## TiSe2/ML HfS2
ML-r²SCAN+rVV10 with HSE06 band edges results
remark: this method failed a lab check
electron injection barrier: 0.58 eV

## monolayer BiOI on Pd(100)
ML-r²SCAN+rVV10 with HSE06 band edges results
remark: this method failed a lab check
electron injection barrier: -0.24 eV

## Pd(111)/ML ZrNCl
ML-r²SCAN+rVV10 with HSE06 band edges results
remark: this method failed a lab check
electron injection barrier: 0.27 eV

## Pd(111)/ML PtS2
ML-r²SCAN+rVV10 with HSE06 band edges results
remark: this method failed a lab check
electron injection barrier: 1.26 eV

## IrTe2/ML ZrS2
ML-r²SCAN+rVV10 with HSE06 band edges results
remark: this method failed a lab check
electron injection barrier: 0.30 eV

## Nb2CS2/ML ZrNCl
ML-r²SCAN+rVV10 with HSE06 band edges results
remark: this method failed a lab check
electron injection barrier: 1.11 eV

## monolayer SnS on NbN(100)
ML-r²SCAN+rVV10 with HSE06 band edges results
remark: this method failed a lab check
electron injection barrier: 0.53 eV

## Ru(10-11)/ML WS2
ML-r²SCAN+rVV10 with HSE06 band edges results
remark: this method failed a lab check
electron injection barrier: 0.87 eV

## monolayer PdS2 on TaC(100)
ML-r²SCAN+rVV10 with HSE06 band edges results
remark: this method failed a lab check
electron injection barrier: 0.62 eV

## Pb(110)/ML Bi2Se3
ML-r²SCAN+rVV10 with HSE06 band edges results
remark: this method failed a lab check
electron injection barrier: -0.84 eV

## Fe(110)/ML α-In2Se3 (tetrahedral In down)
ML-r²SCAN+rVV10 with HSE06 band edges results
remark: this method failed a lab check
electron injection barrier: 0.36 eV

## monolayer Bi2Se3 on Bi(01-12)
ML-r²SCAN+rVV10 with HSE06 band edges results
remark: this method failed a lab check
electron injection barrier: -0.75 eV

## monolayer α-In2Se3 (octahedral In down) on TiS2
ML-r²SCAN+rVV10 with HSE06 band edges results
remark: this method failed a lab check
electron injection barrier: 0.47 eV

## Ru(11-20)/ML HfS2
ML-r²SCAN+rVV10 with HSE06 band edges results
remark: this method failed a lab check
electron injection barrier: 0.63 eV

## Ca2N/ML h-BN
ML-r²SCAN+rVV10 with HSE06 band edges results
remark: this method failed a lab check
electron injection barrier: 1.95 eV

## monolayer SnSe on WSi2(110)
ML-r²SCAN+rVV10 with HSE06 band edges results
remark: this method failed a lab check
electron injection barrier: 0.58 eV

## Ru(0001)/ML phosphorene
ML-r²SCAN+rVV10 with HSE06 band edges results
remark: this method failed a lab check
electron injection barrier: 0.51 eV

## Ti(10-10)/ML phosphorene
ML-r²SCAN+rVV10 with HSE06 band edges results
remark: this method failed a lab check
electron injection barrier: 1.06 eV

## Co(10-10)/ML SnO
ML-r²SCAN+rVV10 with HSE06 band edges results
remark: this method failed a lab check
electron injection barrier: 1.78 eV

## Ta2Se/ML PdSe2
ML-r²SCAN+rVV10 with HSE06 band edges results
remark: this method failed a lab check
electron injection barrier: 0.60 eV

## Mg(0001)/ML Bi2Se3
ML-r²SCAN+rVV10 with HSE06 band edges results
remark: this method failed a lab check
electron injection barrier: -0.87 eV

## NbSe2/ML BiOI
ML-r²SCAN+rVV10 with HSE06 band edges results
remark: this method failed a lab check
electron injection barrier: 0.89 eV

## Pd(110)/ML InSe
ML-r²SCAN+rVV10 with HSE06 band edges results
remark: this method failed a lab check
electron injection barrier: 0.66 eV

## Pd(100)/ML WSSe (Se side down)
ML-r²SCAN+rVV10 with HSE06 band edges results
remark: this method failed a lab check
electron injection barrier: 1.25 eV

## monolayer PbI2 on RhTe2
ML-r²SCAN+rVV10 with HSE06 band edges results
remark: this method failed a lab check
electron injection barrier: 0.78 eV

## AuIn2(111)/ML ZrSe2
ML-r²SCAN+rVV10 with HSE06 band edges results
remark: this method failed a lab check
electron injection barrier: 0.24 eV

## Ni(111)/ML ZrSe2
ML-r²SCAN+rVV10 with HSE06 band edges results
remark: this method failed a lab check
electron injection barrier: 0.30 eV

## Ta2Se/ML GeSe
ML-r²SCAN+rVV10 with HSE06 band edges results
remark: this method failed a lab check
electron injection barrier: 0.68 eV

## Co(10-10)/ML ZrS3
ML-r²SCAN+rVV10 with HSE06 band edges results
remark: this method failed a lab check
electron injection barrier: 0.22 eV

## Os(10-10)/ML HfSe2
ML-r²SCAN+rVV10 with HSE06 band edges results
remark: this method failed a lab check
electron injection barrier: 0.35 eV

## Mo(111)/ML SnO
ML-r²SCAN+rVV10 with HSE06 band edges results
remark: this method failed a lab check
electron injection barrier: 1.82 eV

## AuAl2(111)/ML MoSe2
ML-r²SCAN+rVV10 with HSE06 band edges results
remark: this method failed a lab check
electron injection barrier: 0.64 eV